{"compound": "InP(100) covered by VAu₂", "method": "ML-r2SCAN", "interfacial energy [J m⁻²]": 0.59}
{"compound": "Zr3Si2 on AlN(000-1)", "method": "ML-r2SCAN", "interfacial energy [J m⁻²]": 2.14}
{"compound": "YGa on AlGaSb2(001)", "method": "ML-r2SCAN", "interfacial energy [J m⁻²]": -0.14}
{"compound": "AlGaN₂(0001̄) covered by CuS₂", "method": "ML-r2SCAN", "interfacial energy [J m⁻²]": 1.06}
{"compound": "IrGe on GaAs(110)", "method": "ML-r2SCAN", "interfacial energy [J m⁻²]": 0.95}
{"compound": "β-Ga₂O₃(100) covered by YNi", "method": "ML-r2SCAN", "interfacial energy [J m⁻²]": -4.63}
{"compound": "ZnO(0001) covered by LaRu₂", "method": "ML-r2SCAN", "interfacial energy [J m⁻²]": -4.53}
{"compound": "Nb on diamond(111)", "method": "ML-r2SCAN", "interfacial energy [J m⁻²]": 2.57}
{"compound": "GaP(110) covered by W₅Si₃", "method": "ML-r2SCAN", "interfacial energy [J m⁻²]": 1.50}
{"compound": "Co on BAs(001)", "method": "ML-r2SCAN", "interfacial energy [J m⁻²]": 1.96}
{"compound": "CdSe(0001̄) covered by LaCu₂", "method": "ML-r2SCAN", "interfacial energy [J m⁻²]": -1.75}
{"compound": "Ga₂AsP(110) covered by ScZn", "method": "ML-r2SCAN", "interfacial energy [J m⁻²]": -0.79}
{"compound": "InGaP₂(110) covered by TiSi", "method": "ML-r2SCAN", "interfacial energy [J m⁻²]": 0.69}
{"compound": "β-Ga₂O₃(100) covered by TiGe₂", "method": "ML-r2SCAN", "interfacial energy [J m⁻²]": -1.18}
{"compound": "W2B on BP(110)", "method": "ML-r2SCAN", "interfacial energy [J m⁻²]": 2.44}
{"compound": "Si(100) covered by Nb₃In, with Ga segregated at the interface", "method": "ML-r2SCAN", "interfacial energy [J m⁻²]": 0.40}
{"compound": "O-terminated diamond(110) covered by TiPt₃", "method": "ML-r2SCAN", "interfacial energy [J m⁻²]": -0.04}
{"compound": "SiGe(110) covered by CoIn₂", "method": "ML-r2SCAN", "interfacial energy [J m⁻²]": 0.62}
{"compound": "4H-SiC(0001) covered by WRh₃", "method": "ML-r2SCAN", "interfacial energy [J m⁻²]": 0.41}
{"compound": "β-Ga₂O₃(100) covered by ErSi", "method": "ML-r2SCAN", "interfacial energy [J m⁻²]": -4.16}
{"compound": "AlGaN₂(0001̄) covered by ErAs", "method": "ML-r2SCAN", "interfacial energy [J m⁻²]": 1.62}
{"compound": "YAg on AlGaN2(10-10)", "method": "ML-r2SCAN", "interfacial energy [J m⁻²]": -0.86}
{"compound": "NbZn3 on InAs(110)", "method": "ML-r2SCAN", "interfacial energy [J m⁻²]": 0.94}
{"compound": "MoNi4 on O-terminated diamond(110)", "method": "ML-r2SCAN", "interfacial energy [J m⁻²]": 0.85}
{"compound": "Ge(111) covered by HfRu", "method": "ML-r2SCAN", "interfacial energy [J m⁻²]": 1.02}
{"compound": "IrGa on InGaAs2(001)", "method": "ML-r2SCAN", "interfacial energy [J m⁻²]": 0.78}
{"compound": "SiGe(110) covered by TiSe", "method": "ML-r2SCAN", "interfacial energy [J m⁻²]": 1.07}
{"compound": "Ca3Au on ZnTe(001)", "method": "ML-r2SCAN", "interfacial energy [J m⁻²]": -2.20}
{"compound": "AlP(001) covered by Hf₂Cu", "method": "ML-r2SCAN", "interfacial energy [J m⁻²]": 0.18}
{"compound": "Si(110) covered by FeCo₂Ga, with Al segregated at the interface", "method": "ML-r2SCAN", "interfacial energy [J m⁻²]": 1.30}
{"compound": "diamond(111) covered by YPt₃", "method": "ML-r2SCAN", "interfacial energy [J m⁻²]": 3.62}
{"compound": "Ru on AlGaN2(000-1)", "method": "ML-r2SCAN", "interfacial energy [J m⁻²]": 2.57}